Approximate values from a learned model for possibly hypothetical materials (not calculations).

We ran ML-HSE06 on S substituting for F (SF) in ordered Ga₀.₅Al₀.₅F₃ [R-3] (remark: further charges may be stable) and found that its transition level above valence band (0/-1) is 6.1 eV.

We ran ML-HSE06 on S on In's site in CsCaInS3 [Cmcm] (remark: further charges may be stable) and found that its transition level above valence band (0/-1) is 1.3 eV.

When Li on Cd's site in Cu2CdSnSe4 [Pmn21] is calculated with ML-r2SCAN with HSE06 band edges (remark: further charges may be stable), the transition level above valence band (0/-1) is 0.0 eV.

When Si substituting for B (SiB) in YBO₂Se [Cmc2₁] is calculated with ML-r2SCAN with HSE06 band edges (remark: further charges may be stable), the transition level above valence band (0/-1) is 1.7 eV.

When Li substituting for Sr (LiSr) in strontia (SrO) [Fm-3m] is calculated with ML-HSE06 (remark: further charges may be stable), the transition level above valence band (0/-1) is 0.6 eV.

We ran ML-r2SCAN+rVV10 with HSE06 band edges on the Ga vacancy (VGa) in Ag₂Ga₂Se₅ [P2₁/c] (remark: further charges may be stable) and found that its transition level above valence band (0/-1) is 0.4 eV.

We ran ML-HSE06 on Li substituting for Hg (LiHg) in Hg₂BeTe₃ [Cmc2₁] (remark: further charges may be stable) and found that its transition level above valence band (0/-1) is 0.0 eV.

We ran ML-HSE06 on N on Si's site in K6Si2O7 [P21/c] (remark: further charges may be stable) and found that its transition level above valence band (0/-1) is 3.5 eV.

We ran ML-HSE06 on Dy substituting for Cd (DyCd) in ordered Mg₀.₄Cd₀.₂Zn₀.₄Te [I-4m2] (remark: further charges may be stable; 4f levels left out) and found that its transition level above valence band (0/-1) is 2.3 eV.

We ran ML-DD-RSH-CAM on Li substituting for Zn (LiZn) in ordered ZnSiSb₀.₅As₁.₅ [C2] (remark: further charges may be stable) and found that its transition level above valence band (0/-1) is 0.0 eV.

We ran ML-DD-RSH-CAM on O on F's site in CaF2 [Fm-3m] (remark: further charges may be stable) and found that its transition level above valence band (0/-1) is 7.1 eV.

We ran ML-r2SCAN with HSE06 band edges on C on O's site in SrTh4(AsO4)6 [P1] (remark: further charges may be stable) and found that its transition level above valence band (0/-1) is 4.0 eV.

When a Pb-on-Na antisite defect (PbNa) in NaPbB₅O₉ [P2₁/c] is calculated with ML-r2SCAN with HSE06 band edges (remark: further charges may be stable), the transition level above valence band (0/-1) is 5.1 eV.

We ran ML-r2SCAN+rVV10 with HSE06 band edges on Cu vacancy in BaYCuTe3 [Cmcm] (remark: further charges may be stable) and found that its transition level above valence band (0/-1) is 0.0 eV.

We ran ML-PBE0 on N substituting for O (NO) in magnesium metaborate (MgB₂O₄) [P2₁/c] (remark: further charges may be stable) and found that its transition level above valence band (0/-1) is 3.2 eV.

We ran ML-HSE06 on Mg substituting for Bi (MgBi) in Bi₂S₆O₂₁ [P-1] (remark: further charges may be stable) and found that its transition level above valence band (0/-1) is 0.8 eV.

When an O self-interstitial (Oᵢ) in VSn₆BiO₁₃ [C2] is calculated with ML-r2SCAN with HSE06 band edges (remark: further charges may be stable), the transition level above valence band (0/-1) is 0.9 eV.

When Ta substituting for Zr (TaZr) in Zr₃GeO₈ [I-42m] is calculated with ML-r2SCAN with HSE06 band edges (remark: further charges may be stable), the transition level above valence band (0/-1) is 5.2 eV.

When the Si vacancy (VSi) in Si₅B₂₄ [P1] is calculated with ML-HSE06 (remark: further charges may be stable), the transition level above valence band (0/-1) is 1.3 eV.

We ran ML-HSE06 on a Zn-on-S antisite defect (ZnS) in ZnSr₃S₄ [P-43m] (remark: further charges may be stable) and found that its transition level above valence band (0/-1) is 3.3 eV.

We ran ML-HSE06 on O on F's site in BiAl2O4F [P32] (remark: further charges may be stable) and found that its transition level above valence band (0/-1) is 1.5 eV.

We ran ML-HSE06 on P vacancy in InGa3P4 [P-43m] (remark: further charges may be stable) and found that its transition level above valence band (0/-1) is 1.3 eV.

We ran ML-DD-RSH-CAM on Sn substituting for In (SnIn) in indium(III) phosphate (InPO₄) [P2/c] (remark: further charges may be stable) and found that its transition level above valence band (0/-1) is 5.9 eV.

When Sb substituting for Ti (SbTi) in strontium titanium oxide (SrTiO₃) [C2] is calculated with ML-HSE06 (remark: further charges may be stable), the transition level above valence band (0/-1) is 3.5 eV.

When Mo substituting for Pd (MoPd) in Zn₂As₂Pd₃O₁₁ [I-42m] is calculated with ML-HSE06 (remark: further charges may be stable), the transition level above valence band (0/-1) is 2.3 eV.

We ran ML-HSE06 on substitutional Sn (SnTe) in tellurium (Te) [R-3] (remark: further charges may be stable) and found that its transition level above valence band (0/-1) is 0.3 eV.

We ran ML-HSE06 on In substituting for Ge (InGe) in germanium(IV) nitride (Ge₃N₄) [Fd-3m] (remark: further charges may be stable) and found that its transition level above valence band (0/-1) is 0.4 eV.

We ran ML-HSE06 on C on N's site in Li(NH3)BH4 [Pnma] (remark: further charges may be stable) and found that its transition level above valence band (0/-1) is 5.5 eV.

We ran ML-r2SCAN with HSE06 band edges on As substituting for Se (AsSe) in enargite-type copper selenophosphate (remark: further charges may be stable) and found that its transition level above valence band (0/-1) is 0.1 eV.

When Li substituting for Zn (LiZn) in zinc cyanamide (ZnCN₂) [I-42d] is calculated with ML-DD-RSH-CAM (remark: further charges may be stable), the transition level above valence band (0/-1) is 1.6 eV.

When C on N's site in ZnZrN2 [P3m1] is calculated with ML-HSE06 (remark: further charges may be stable), the transition level above valence band (0/-1) is 0.6 eV.